Estimated by a model fitted to DFT

compound; case; method; migration barrier [eV]
ZrO2; mobile interstitial I [-1], monoclinic; ML-predicted HSE06; 1.7